{"formula": "orthorhombic Hf₃Mg₁₀Fe₂₄Pt₂Rh", "sg": "#65", "xc": "ML-r²SCAN", "phonon-limited resistivity at 300 K [μΩ cm]": 39.5}
{"formula": "(130) orthorhombic barium aluminate surface", "sg": "#63", "xc": "ML-r²SCAN", "ionization energy [eV]": 4.53}
{"formula": "Ca2TiSnO6", "sg": "P3", "case": "Ca migration by the interstitial mechanism, charge: 2, path: the easiest", "xc": "ML-HSE06 on a learned potential's paths", "migration barrier [eV]": 0.89}
{"formula": "triclinic barium silver cobalt fluoride BaAgCoF₆", "sg": "#1", "xc": "ML-r2SCAN+U", "remark": "without LO-TO splitting", "top optical phonon [cm-1]": 533}
{"formula": "a-Al₂O₃ with a crystalline VWN₂ metal gate, with 2 O/nm² at the interface", "xc": "ML-r²SCAN", "remark": "a learned potential made the glass", "unrelaxed work of separation [J/m²]": 2.42}
{"formula": "(001) orthorhombic calcium scandium nitride Ca₃ScN₃ surface", "sg": "#63", "case": "from the bulk band edges", "xc": "ML-r²SCAN", "ionization energy [eV]": 3.15}
{"formula": "Ti2InAs", "sg": "R-3m", "xc": "ML-r²SCAN", "shear modulus [GPa]": 49}
{"formula": "rhombohedral bismuth", "sg": "#166", "case": "dilute As impurity", "xc": "ML-r2SCAN+rVV10", "heat of solution from its element [eV]": 0.29}
{"formula": "trigonal In₃₆PN₃₅", "sg": "#156", "xc": "ML-GW (G0W0 from r2SCAN)", "estimated band gap [eV]": 0.57}
{"formula": "trigonal KAg₂FeV₂O₈", "sg": "#147", "xc": "ML-HSE", "electronic permittivity": 4.35}
{"formula": "Rh solute in hcp Co at 900 K", "xc": "ML-r²SCAN", "free energy of segregation to grain boundaries [eV]": -0.18}
{"formula": "(101̄1) trigonal ordered Ba₀.₈Sr₀.₁Ca₀.₁O surface", "sg": "#165", "xc": "ML-r²SCAN", "ionization energy [eV]": 3.10}
{"formula": "Al-Zr-Ge-O glass (cation ratio Al:Zr:Ge = 41:41:18)", "xc": "ML-r2SCAN+rVV10", "remark": "a learned potential made the glass", "formation energy [eV/atom]": -3.12}
{"formula": "hexagonal lithium aluminum disulfide", "sg": "#182", "xc": "ML-r²SCAN", "remark": "without LO-TO splitting", "top optical phonon [cm-1]": 486}
{"formula": "tetragonal TiNCu₆", "sg": "#123", "xc": "ML-r²SCAN", "plasma frequency [eV]": 3.70}
{"formula": "H solute in Ni at 900 K", "xc": "ML-r²SCAN", "free energy of segregation to grain boundaries [eV]": -0.26}
{"formula": "MgCl₂(0001) (P3̄m1) on top of TiSi₂(001) (Fddd)", "xc": "ML-r2SCAN+rVV10", "remark": "this method failed a lab check", "work of separation [J/m²]": 0.28}
{"formula": "Hf3SiO8", "sg": "I-42m", "case": "Sm on Hf's site", "xc": "ML-HSE", "remark": "further charges may be stable; 4f levels left out", "transition level above valence band (0/-1) [eV]": 0.60}
{"formula": "triclinic LiGeSe₂", "sg": "#2", "case": "N replacing Se (N_Se)", "xc": "ML-r2SCAN with HSE06 band edges", "remark": "further charges may be stable", "transition level above valence band (0/-1) [eV]": 0.64}
{"formula": "tetragonal zinc indium tin phosphide ZnIn₂SnP₄", "sg": "#121", "case": "vanadium replacing Sn", "xc": "ML-r2SCAN with HSE06 band edges", "remark": "further charges may be stable", "transition level above valence band (0/-1) [eV]": 0.62}
{"formula": "amorphous Ta55As45 oxide", "xc": "ML-r²SCAN", "remark": "a learned potential made the glass", "estimated gap with tail states [eV]": 3.57}
{"formula": "orthorhombic barium calcium bismuth nitride BaCaBiN₂", "sg": "#47", "xc": "ML-r²SCAN", "energy of formation [eV/atom]": -0.74}
{"formula": "germanium-antimony-selenium-sulfur glass (9 at.% Ge, 38 at.% Sb, 38 at.% Se and 15 at.% S)", "xc": "ML-r2SCAN+rVV10", "remark": "a learned potential made the glass", "formation energy [eV/atom]": -0.15}
{"formula": "antimony-selenium glass (31 at.% Sb and 69 at.% Se)", "xc": "an ML model of a learned potential", "density [g/cm³]": 5.13}